HfNiAu [P-62m]
functional: ML-r²SCAN, from the Fermi surface
mean plasma frequency: 3.54 eV

Ir$_{5}$Pd$_{2}$RhTi$_{5}$ [I4mm]
functional: ML-DFT (r2SCAN)
plasma frequency: 3.40 eV

BaPd$_{2}$Sr [Pmc2$_{1}$]
functional: ML-DFT (r2SCAN)
plasma frequency: 1.21 eV

Gd$_{4}$IrO$_{6}$ [R-3c]
functional: ML-DFT (r2SCAN)
plasma frequency: 1.64 eV

NORbSr$_{3}$ [P6$_{3}$/mcm]
functional: ML-r²SCAN+rVV10
plasma frequency: 2.33 eV

TiNbPd14 [P4/mmm]
functional: ML-DFT (r2SCAN)
plasma frequency: 3.77 eV

Y2IrPdC [P4/mmm]
functional: ML-DFT (r2SCAN)
plasma frequency: 4.89 eV

LaRuSrY$_{2}$ [P4/mmm]
functional: ML-DFT (r2SCAN)
plasma frequency: 2.78 eV

BSi$_{2}$V$_{4}$ [Pbam]
functional: ML-DFT (r2SCAN)
plasma frequency: 2.87 eV

AuCoZr$_{6}$ [I4/mmm]
functional: ML-DFT (r2SCAN)
plasma frequency: 3.09 eV

CaIrSi2 [R-3m]
functional: ML-DFT (r2SCAN)
plasma frequency: 4.72 eV

CoSi$_{2}$Sn [Pmmn]
functional: ML-DFT (r2SCAN)
plasma frequency: 4.61 eV